Estimates for ideal, clean interfaces

compound & method & remark & result \\
\hline
tetragonal Bi$_2$O$_2$Se(101)/cubic GaP(111)B interface & ML-r2SCAN+rVV10 & - & work per unit area to separate the interface into two free surfaces 1.2 J/m2 \\
tetragonal Hf$_2$Si(101)/monoclinic Ta$_2$O$_5$(110) interface & ML-r2SCAN+rVV10 & this method failed a lab check: work of separation & work per unit area to separate the interface into two free surfaces 2.08 J/m2 \\
Heusler Co$_2$MnSn(100)/hexagonal WN(0001) interface & ML-r2SCAN+rVV10 & - & work per unit area to separate the interface into two free surfaces 5.69 J/m2 \\
orthorhombic AlInN$_2$(100) [wurtzite (11-20)]/loellingite FeAs$_2$(010) interface & ML-r2SCAN+rVV10 & - & work per unit area to separate the interface into two free surfaces 1.56 J/m2 \\
P-6m2 TaN(10-10) on Cmcm ScGe(010) & ML-r2SCAN+rVV10 & - & work per unit area to separate the interface into two free surfaces 1.99 J/m2 \\
bcc Cr(100)/cubic KNiF$_3$(100) interface & ML-r2SCAN+rVV10 & this method failed a lab check: work of separation & work per unit area to separate the interface into two free surfaces 0.97 J/m2 \\
hexagonal Mo$_2$GaC(0001)/tetragonal Co$_2$B(211) interface & ML-r2SCAN+rVV10 & - & work per unit area to separate the interface into two free surfaces 5.47 J/m2 \\
hexagonal Zr(0001)/cubic Ir(110) interface & ML-r2SCAN+rVV10 & - & work per unit area to separate the interface into two free surfaces 6.52 J/m2 \\
Fd-3m LaPt2(110) on Fd-3m NdMg2(110) & ML-r2SCAN+rVV10 & - & work per unit area to separate the interface into two free surfaces 2.67 J/m2 \\
1T'-MoTe$_2$(001)/hexagonal Sr(10$\bar{1}$0) interface & ML-r2SCAN+rVV10 & - & work per unit area to separate the interface into two free surfaces 1.35 J/m2 \\
R32 Ni3S2(10-11) on Fm-3m AgCl(110) & ML-r2SCAN+rVV10 & this method failed a lab check: work of separation & work per unit area to separate the interface into two free surfaces 0.91 J/m2 \\
fcc Pd(110)/monoclinic LaNbO$_4$(22$\bar{1}$) interface & ML-r2SCAN+rVV10 & this method failed a lab check: work of separation & work per unit area to separate the interface into two free surfaces 1.25 J/m2 \\
tetragonal ZrS(001)/spinel Co$_3$O$_4$(100) interface & ML-r2SCAN+rVV10 & this method failed a lab check: work of separation & work per unit area to separate the interface into two free surfaces 2.64 J/m2 \\
cubic AuZn(100)/hexagonal YCu$_5$(10$\bar{1}$0) interface & ML-r2SCAN+rVV10 & - & work per unit area to separate the interface into two free surfaces 3.05 J/m2 \\
Pm-3m ZrIr3(111) on R-3m Bi(01-12) & ML-r2SCAN+rVV10 & - & work per unit area to separate the interface into two free surfaces 2.56 J/m2 \\
RuB$_2$(210) with a CuZn(110) overlayer & ML-r2SCAN+rVV10 & this method has passed no lab check, and failed one on pairs that react & reversible work per unit area to separate the interface into two free surfaces 2.94 J/m2 \\
P-3m1 Co2AlSi2(0001) on P63/mmc Sc2O2S(0001) & ML-r2SCAN+rVV10 & this method failed a lab check: work of separation & work per unit area to separate the interface into two free surfaces 0.62 J/m2 \\
tetragonal Y$_2$BiO$_2$(103)/orthorhombic MoO$_3$(100) interface & ML-r2SCAN+rVV10 & this method failed a lab check: work of separation & work per unit area to separate the interface into two free surfaces 1.32 J/m2 \\
fcc Pd(111)/hexagonal BeO(0001)B interface & ML-r2SCAN+rVV10 & this method failed a lab check: work of separation & work per unit area to separate the interface into two free surfaces 1.39 J/m2 \\
β′-TaRu(111)/cubic GaP(111)A interface & ML-r2SCAN+rVV10 & this method failed a lab check: work of separation & work per unit area to separate the interface into two free surfaces 3.09 J/m2 \\
rhombohedral Ti$_2$O$_3$(01$\bar{1}$2)/hexagonal NiSb(10$\bar{1}$0) interface & ML-r2SCAN+rVV10 & - & work per unit area to separate the interface into two free surfaces 1.37 J/m2 \\
Pm-3m ZrIr3(110) on Fm-3m Pd(100) & ML-r2SCAN+rVV10 & - & work per unit area to separate the interface into two free surfaces 4.56 J/m2 \\
hexagonal Mg(10$\bar{1}$0)/C15 HfMo$_2$(100) interface & ML-r2SCAN+rVV10 & - & work per unit area to separate the interface into two free surfaces 2.84 J/m2 \\
cubic NaCl(100)/orthorhombic BaTiO$_3$(010) interface & ML-r2SCAN+rVV10 & - & work per unit area to separate the interface into two free surfaces 0.53 J/m2 \\
cubic LuPd(100)/hexagonal Be(0001) interface & ML-r2SCAN+rVV10 & - & work per unit area to separate the interface into two free surfaces 3.16 J/m2 \\
cubic CrN(100)/orthorhombic SrZrO$_3$(010) interface & ML-r2SCAN+rVV10 & - & work per unit area to separate the interface into two free surfaces 2.56 J/m2 \\
Pb(111) on N-ended MoN(11−20) (δ-MoN structure) & ML-r2SCAN+rVV10 & this method has passed no lab check, and failed one on pairs that react & reversible work per unit area to separate the interface into two free surfaces 0.76 J/m2 \\
IrO$_2$(110) with a Na(110) overlayer & ML-r2SCAN+rVV10 & this method has passed no lab check, and failed one on pairs that react & reversible work per unit area to separate the interface into two free surfaces 2.2 J/m2 \\
fcc Rh(111)/orthorhombic V$_2$MoO$_8$(010) interface & ML-r2SCAN+rVV10 & this method failed a lab check: work of separation & work per unit area to separate the interface into two free surfaces 1.79 J/m2 \\
cubic YPt$_3$(111)/rhombohedral RhF$_3$(0001) interface & ML-r2SCAN+rVV10 & this method failed a lab check: work of separation & work per unit area to separate the interface into two free surfaces 3.64 J/m2 \\
WC-type MoP(10$\bar{1}$1)/β-Mo$_2$N(100) interface & ML-r2SCAN+rVV10 & - & work per unit area to separate the interface into two free surfaces 3.64 J/m2 \\
Fd-3m LuIr2(100) on Cmcm YSi(010) & ML-r2SCAN+rVV10 & - & work per unit area to separate the interface into two free surfaces 2.99 J/m2 \\